ML estimates.

[ML-GW (G0W0@r2SCAN)] monoclinic K4Ag2WSiS8 in C2, No. 5: predicted Eg = 2.57 eV
[ML-HSE] hexagonal Ac9Y8VTe10Se9 in P-6m2, No. 187: predicted Eg = 0.00 eV
[ML-HSE] Ca4As2S2O15 in I4mm: predicted Eg = 5.56 eV
[ML-HSE] monoclinic (N2H6)Br2·2H2O in P2_1/c, No. 14: predicted Eg = 5.86 eV
[ML-HSE] orthorhombic CsEr3SO6F4 in Pmm2, No. 25 (remark: 4f levels left out): predicted Eg = 6.97 eV
[ML-HSE] triclinic In28Ga3AlO48 in P-1, No. 2: predicted Eg = 2.70 eV
[ML-HSE] monoclinic RbScW2O8 in P2/c, No. 13: predicted Eg = 4.96 eV
[ML-HSE] monoclinic GeTeP in Pm, No. 6: predicted Eg = 0.14 eV
[ML-HSE] Sc3Al3GaBO12 in P-1: predicted Eg = 6.16 eV
[ML-HSE] orthorhombic Rb2CoVS4 in Fddd, No. 70: predicted Eg = 1.67 eV
[ML-HSE] hexagonal La2Cu2SbP in P-6m2, No. 187: predicted Eg = 0.00 eV
[ML-HSE] BiAs3Se8 in P-3: predicted Eg = 1.24 eV
[ML-HSE06+D3] triclinic SrCaBi2H2S4 in P1, No. 1: predicted Eg = 1.77 eV
[ML-HSE] monoclinic KVCl4 in C2/m, No. 12: predicted Eg = 2.87 eV
[ML-HSE] monoclinic Na2HgPt(CN)6·2H2O in P2_1/c, No. 14: predicted Eg = 3.70 eV
[ML-HSE] triclinic Gd3NbVCr3O14 in P1, No. 1: predicted Eg = 2.64 eV
[ML-HSE] SrCa2CoF8 in P2/m: predicted Eg = 5.58 eV
[ML-evGW0] triclinic C14H15IO4S in P-1, No. 2: predicted Eg = 6.08 eV
[ML-HSE06+D3] orthorhombic (CH3NH3)2MgBr4 in Cmce, No. 64: predicted Eg = 5.46 eV
[ML-HSE] Cr5SbSe4 in Immm: predicted Eg = 0.00 eV
[ML-HSE] KLi2Ga12CuSi4 in P3: predicted Eg = 0.00 eV
[ML-evGW0] triclinic RuAlF8 in P-1, No. 2: predicted Eg = 5.46 eV
[ML-HSE06+D3] orthorhombic CaBiO2F in Pnma, No. 62: predicted Eg = 4.08 eV
[ML-HSE] tetragonal Ra2HfSe2S2 in I4/mmm, No. 139: predicted Eg = 1.54 eV
[ML-HSE] orthorhombic NiCdF8 in Imm2, No. 44: predicted Eg = 2.31 eV
[ML-HSE] tetragonal PbAl2S4 in I422, No. 97: predicted Eg = 3.26 eV
[ML-HSE] orthorhombic RbBa2Sr2TlHg2O10 in Immm, No. 71: predicted Eg = 0.75 eV
[ML-HSE06+D3] Cs20Al3Si8Hg6Sb3Te18 in P-1: predicted Eg = 1.97 eV
[ML-G0W0 with spin-orbit coupling] BaSr2Mg4Si4B4O21 in Pmn21: predicted Eg = 8.55 eV
[ML-HSE] monoclinic KNb2InSi2O11 in C2/c, No. 15: predicted Eg = 5.06 eV
[ML-DD-RSH-CAM] Na4SmZrAsO6 in Cm (remark: 4f levels left out): predicted Eg = 3.83 eV
[ML-HSE] orthorhombic H16C13I2N8 in Pmmn, No. 59: predicted Eg = 3.14 eV